Estimates for ideal, clean interfaces

compound & theory & remark & work of separation [J/m²] \\
\hline
PdHg(101) [P4/mmm]/TiN(100) [Fm$\bar{3}$m] junction & surrogate r²SCAN+rVV10 & - & 1.5 \\
InBO$_{3}$(10$\bar{1}$1) [R$\bar{3}$c]/BaMoO$_{4}$(101) [I4$_{1}$/a] junction & surrogate r²SCAN+rVV10 & - & 0.74 \\
LaCu$_{2}$(0001) [P6/mmm]/KCl(100) [Fm$\bar{3}$m] junction & surrogate r²SCAN+rVV10 & this method failed a lab check: work of separation & 0.32 \\
film of Be(0001) on NbC(001) (rock salt type) & surrogate r²SCAN+rVV10 & this method has passed no lab check, and failed one on pairs that react & 2.14 \\
ScSb(100) [Fm$\bar{3}$m]/CsPbBr$_{3}$(010) [Pnma] junction & surrogate r²SCAN+rVV10 & this method failed a lab check: work of separation & 0.66 \\
ScSe(100) [Fm$\bar{3}$m]/TiO(20$\bar{1}$) [C2/m] junction & surrogate r²SCAN+rVV10 & - & 1.19 \\
film of Ni(111) on WO$_{3}$($\bar{1}$01) (monoclinic tungsten trioxide type) & surrogate r²SCAN+rVV10 & this method failed a lab check: a work of adhesion's change between two substrates & 1.01 \\
film of Ba(110) on C(001) (diamond structure) & surrogate r²SCAN+rVV10 & this method failed its lab check & 2.09 \\
Fe(111) [Im$\bar{3}$m]/Th(100) [Fm$\bar{3}$m] junction & surrogate r²SCAN+rVV10 & - & 4.14 \\
Ta(110) on WB(110) (α-MoB structure) & surrogate r²SCAN+rVV10 & this method has passed no lab check, and failed one on pairs that react & 4.97 \\
TaS$_{2}$(0001) [P6$_{3}$/mmc]/NaCl(100) [Fm$\bar{3}$m] junction & surrogate r²SCAN+rVV10 & this method failed a lab check: work of separation & 0.27 \\
RuAl(100) [Pm$\bar{3}$m]/InGaSb$_{2}$(001) [P$\bar{4}$m2] [zincblende (100)] junction & surrogate r²SCAN+rVV10 & this method failed a lab check: work of separation & 3.75 \\
NiS(11$\bar{2}$0) [R3m]/PaN(111) [Fm$\bar{3}$m] junction & surrogate r²SCAN+rVV10 & - & 4.21 \\
RuAl(100) [Pm$\bar{3}$m]/AlAs(110) [F$\bar{4}$3m] junction & surrogate r²SCAN+rVV10 & this method failed a lab check: work of separation & 3.99 \\
Cmcm HfGe2(001) on Fm-3m LuS(100) & surrogate r²SCAN+rVV10 & - & 1.73 \\
P-6m2 MoP(10-11) on P-4m2 Si3Ge(210) [diamond structure (310)] & surrogate r²SCAN+rVV10 & this method failed a lab check: work of separation & 2.64 \\